Estimated by a model fitted to DFT

When SrGd2O4(001) (Pnma)/HfS3(001) (P21/m) is calculated with ML-predicted r²SCAN+rVV10, the W_sep is 0.53 J m-2.

When I4/mmm Pt2Si(100) on Im-3m Nb(110) is calculated with ML-predicted r²SCAN+rVV10, the W_sep is 4.16 J m-2.

We ran ML-predicted r²SCAN+rVV10 on Bi(0001) (R-3m)/Na2PtO2(011) (Immm) (remark: this method failed a lab check: work of separation) and found that its W_sep is 0.41 J m-2.

We ran ML-predicted r²SCAN+rVV10 on V(110) (Im-3m)/CuS2(100) (Pa-3) and found that its W_sep is 5.01 J m-2.

We ran ML-predicted r²SCAN+rVV10 on P6222 NbSi2(10-10) on Pm-3m Pd3Sn(100) and found that its W_sep is 4.1 J m-2.

When Pm-3m Ti3AlC(100) on Fm-3m ZrN(100) is calculated with ML-predicted r²SCAN+rVV10, the W_sep is 2.76 J m-2.

When P3221 SiO2(10-10) on Pmmm KAuO2(011) is calculated with ML-predicted r²SCAN+rVV10, the W_sep is 1.5 J m-2.

When P63/mmc CrSb(0001) on P-62m CaAgAs(10-10) is calculated with ML-predicted r²SCAN+rVV10 (remark: this method failed a lab check: work of separation), the W_sep is 1.57 J m-2.